| crystal | symmetry | functional | saturation magnetic polarisation Js [T] |
|---|---|---|---|
| Te5Ir8Se15 | P21/m | ML-r²SCAN+rVV10 | 0.011 |